Machine-learning estimates for possibly hypothetical materials (not simulated directly).

Crystal	Space group	Method	Hydrostatic bulk modulus [GPa]
LiAlSn$_{4}$	I4/mcm	ML-r2SCAN meta-GGA	45
Rb$_{2}$CaP	Cmcm	ML-r2SCAN+rVV10	9
ScCuZn3	I4mm	ML-r2SCAN meta-GGA	96
PaGaSn	P6$_{3}$mc	ML-r2SCAN meta-GGA	78
Pb$_{3}$(IO$_{3}$)$_{2}$Cl$_{4}$	C2/c	ML-r2SCAN meta-GGA	28
Y$_{3}$AuAl$_{5}$	P$\bar{6}$2m	ML-r2SCAN meta-GGA	87
Ba3AgBi2O9	P-3m1	ML-r2SCAN meta-GGA	116
Zr$_{3}$Ir$_{7}$P$_{4}$	C2/m	ML-r2SCAN meta-GGA	256
CrSiBAuSe$_{4}$	Cm	ML-r2SCAN meta-GGA	36
Co$_{2}$TiIn	P6$_{3}$/mmc	ML-r2SCAN meta-GGA	137
LaRh2SbN	Cmcm	ML-r2SCAN meta-GGA	146
Ca$_{4}$ThMg$_{5}$	Pmmm	ML-r2SCAN meta-GGA	30
LaNa2Ge2	P-4	ML-r2SCAN meta-GGA	36
AlIrP	Pnma	ML-r2SCAN meta-GGA	184
MgAg2P4O12	P4/nbm	ML-r2SCAN meta-GGA	82
double perovskite Ba$_{2}$CaIrO$_{6}$	-	ML-r2SCAN meta-GGA	123
Sr$_{2}$NiRh$_{4}$B$_{4}$	Fmmm	ML-r2SCAN meta-GGA	162
Ca$_{2}$Pd$_{6}$Si	Fm$\bar{3}$m	ML-r2SCAN meta-GGA	118
Hf$_{8}$Zr$_{3}$Ta$_{4}$N$_{6}$	P$\bar{1}$	ML-r2SCAN meta-GGA	195
NbVOCu	R$\bar{3}$m	ML-r2SCAN meta-GGA	179
TaTiPt$_{2}$	Cmcm	ML-r2SCAN meta-GGA	235
MgCrV(SbO$_{4}$)$_{2}$F$_{2}$	P$\bar{1}$	ML-r2SCAN+U	67
Ca$_{3}$Te$_{4}$As$_{6}$Ru$_{8}$	P4$_{2}$/mnm	ML-r2SCAN meta-GGA	93
VCoAgPt	I-4m2	ML-r2SCAN meta-GGA	168